crystal & symmetry & case & method & remark & result \\
\hline
Y$_{4}$CuTe$_{3}$ & Cmmm & - & ML-r2SCAN+rVV10 & - & formation energy from the elements -1.21 eV per atom \\
Os$_{2}$Fe$_{2}$RhIrAl$_{2}$ & P$\bar{4}$m2 & - & ML-r²SCAN & - & formation energy from the elements -0.42 eV per atom \\
TiSn$_{3}$O$_{8}$ & Cmmm & - & ML-r²SCAN & - & elastic shear modulus 104 GPa \\
Sr2MgMoO6 & I4/m & Br on O's site, in the growth that favours it most & ML-r2SCAN with HSE06 band edges & further charges may be stable & defect formation energy E^f for a mid-gap Fermi level 1.17 eV \\
VP$_{4}$/ZnTe(110) Schottky junction & - & - & ML-r²SCAN & - & energy per unit interface area 1.11 J/m² \\
Sb(0001) on NaF(001) (rock salt structure) & - & - & ML-r2SCAN+rVV10 & this method failed a lab check & work of separation W$_{sep}$ 0.19 J/m² \\
R-3m Y2C(0001) on Pm-3m TbZn(110), fit 2 & - & - & ML-r2SCAN+rVV10 & this method failed a lab check & work of separation W$_{sep}$ 2.10 J/m² \\
a-As$_{47}$Ti$_{30}$Se$_{23}$ & - & - & ML-r2SCAN+rVV10 & a learned potential made the glass & volumetric mass density 4.80 g/cc \\
TaTi$_{2}$(10$\bar{1}$0) slab & P$\bar{3}$m1 & - & ML-r²SCAN & - & E$_{vac}$ − E$_{F}$ 3.61 eV \\
Ba$_{2}$Rh$_{3}$IrSb$_{4}$ & P$\bar{4}$m2 & - & ML-r²SCAN & - & plasma energy ħω_p 3.70 eV \\
Ho$_{2}$O$_{3}$(100) (Ia$\bar{3}$)/GeF$_{2}$(100) (P2$_{1}$2$_{1}$2$_{1}$) heterojunction & - & - & ML-r2SCAN+rVV10 with HSE06 band edges & 4f levels left out & valence band offset ΔE$_{v}$ (positive if lower in GeF$_{2}$) -0.82 eV \\
TlFeO(GeO3) & P63 & - & ML-r2SCAN+U & - & estimated E$_{gap}$ 3.05 eV \\
gold in platinum at 750 K & - & - & ML-r²SCAN & - & free energy of solute segregation to grain boundaries -0.15 eV \\
Immm Nb3B4(001) on R-3m GaGeTe(0001) & - & - & ML-r2SCAN+rVV10 & this method failed a lab check & work of separation W$_{sep}$ 1.56 J/m² \\
Mg$_{2}$ZrPt$_{5}$(001) slab & I4/mmm & - & ML-RPBE & - & ΔE_N (RPBE) 0.87 eV \\
HfGa$_{2}$(130) slab & Cmcm & - & ML-r2SCAN+rVV10 & - & E$_{vac}$ − E$_{F}$ 4.31 eV \\